Surrogate-model predictions

According to ML-r2SCAN, W_Al bound to a nearest-neighbour Al vacancy, q = -2 in α-Al2O3 has a diffusion barrier of 3 eV.

According to surrogate r2SCAN, S-site Se with an adjacent S vacancy, q = +2 in ZnS (F-43m) (zinc-blende) has a rate-limiting migration barrier of 1.82 eV.

At the ML-estimated HSE06 level, yttrium at a hafnium site beside substitutional iron on the hafnium sublattice in monoclinic HfO2 (remark: shallow levels aren't counted) shows a E(+2/+1) − E_VBM of 0.06 eV.

At the ML-estimated HSE06 level, interstitial Cr paired with one Sc atom in place of a host Zn atom at nearest-neighbour distance in wurtzite ZnO (remark: shallow levels aren't counted) shows a transition level for +2/+1 relative to the VBM of 1.74 eV.

According to ML-predicted HSE06, the Li_Ge-P_O complex in α-quartz GeO2 has a pair binding energy (Li_Ge(-3) + P_O(0) → Li_Ge–P_O(-3)) of 1.14 eV.

At the ML-HSE06 level, Cl on S's site next to La on Mo's site in bulk 2H-MoS2 shows a reaction energy gain for Cl_S(0) + La_Mo(-1) → Cl_S–La_Mo(-1) of 0.44 eV.

At the ML-estimated HSE06 level, Hf in place of one Ga atom paired with a N vacancy in wurtzite GaN (remark: shallow levels aren't counted) shows a thermodynamic +1/0 level above the valence band of 2.41 eV.

At the ML-estimated HSE06 level, the Al_C-Be_C pair in 4H-SiC (remark: shallow levels aren't counted) shows an energy of the +1/0 transition above the valence band top of 1.01 eV.

According to ML-predicted HSE06, the C_Be-Ge_Be pair in wurtzite BeO has a binding energy for E_F pinned at the conduction band's bottom of 0.18 eV.

At the ML-HSE06 level, Si replacing an Al atom next to interstitial K in wurtzite AlN shows a neutral-state association energy of 1.62 eV.

At the ML-HSE06 level, a nearest-neighbor pair of a vacant Cd site and Sc replacing a Cd atom in zinc-blende CdTe shows a binding energy with pair and constituents neutral of 1.28 eV.

According to surrogate HSE06, the Na_Si-Sc_Ge complex in zinc-blende SiGe (an ordered alloy) has a binding energy for Na_Si(+1) + Sc_Ge(-1) → Na_Si–Sc_Ge(0) of 0.92 eV.

According to estimated HSE06, F on Si's site next to interstitial Cu in silicon has a charge-conserving binding energy for F_Si(+1) + Cu_i(+1) → F_Si–Cu_i(+2) of 0.65 eV.

At the surrogate HSE06 level, the Ti_Zr-Cu_i pair in monoclinic ZrO2 (P21/c) (remark: shallow levels aren't counted) shows a transition level below conduction band (+2/+1) of 2.84 eV.

According to ML-predicted HSE06, the La_Mg-Sr_Mg pair in rock-salt MgO has a binding energy (positive if they attract) (La_Mg(+1) + Sr_Mg(0) → La_Mg–Sr_Mg(+1)) of -0.03 eV.

At the ML-HSE06 level, a vacant O site and one Si atom in place of a host Ti atom side by side in anatase (TiO2) shows a binding energy in the neutral charge state of 0.28 eV.